Estimated by a model fitted to DFT

Cmcm YSi(111) on P42/mcm AgTaF6(110) was studied in estimated r²SCAN+rVV10 (remark: this method failed a lab check: work of separation), where its work of separation equals 1.25 J/m².